Crystal	Space group	Case	Functional	Remark	Result
KHgF3(110)/TiO2(110) (P42/mnm), fit 3	-	-	ML-r²SCAN+rVV10 with HSE06 band edges	-	valence offset (film less substrate) -0.02 eV
Mg2Ni2AlRuO8	P21/c, no. 14	-	ML-r²SCAN+U	-	bulk modulus 178 GPa
film of hexagonal MoS2(0001) on CdCN2(11-20)	-	-	ML-r²SCAN+rVV10	this method failed a lab check	work of separation 0.37 J/m²
interface of BaTiO3 with Ba0.5Sr0.5TiO3 on NdScO3(001)	-	-	an ML model of a dielectric-dependent hybrid with spin–orbit coupling	this method failed a lab check	electron barrier from the first layer into the second 0.04 eV
interface of In0.125Al0.5Ga0.375P with AlGaAs (Al content 6.25%) on In0.375Al0.625As(001)	-	-	ML-HSE06 with spin–orbit coupling	this method failed a lab check	hole barrier from the first layer into the second -0.53 eV
Cu2CdGeTe2S2	C2	-	ML-DFT-r2SCAN	without LO-TO splitting	highest zone-center phonon frequency 332 cm-1
Ba3Fe2WO9 (barium iron tungsten oxide)	P63mc, no. 186	(11-20) surface plane, from the bulk band edges	ML-DFT-r2SCAN	-	ionization energy 5.77 eV
SnNaIrF6 (tin sodium iridium fluoride)	P21/c, no. 14	-	ML-r²SCAN+U	-	mean electron effective mass 2.43 m_e